ML-r²SCAN predicts that a-SiO<sub>2</sub>–Al<sub>2</sub>O<sub>3</sub>–MgO (55.6 mol% SiO<sub>2</sub>, 18.3 mol% Al<sub>2</sub>O<sub>3</sub>, 26 mol% MgO) (remark: a learned potential made the glass) has a formation energy of -2.98 eV per atom.
ML-r²SCAN predicts that a-Te<sub>0.46</sub>Si<sub>0.38</sub>Al<sub>0.16</sub>O<sub>1.4</sub>N<sub>0.35</sub> (remark: a learned potential made the glass) has a formation energy of -1.98 eV per atom.